PbSe2 (C2/c), neutral V(Pb), Pb-rich / ML-DFT-r2SCAN / unrelaxed defect formation energy: 2.62 eV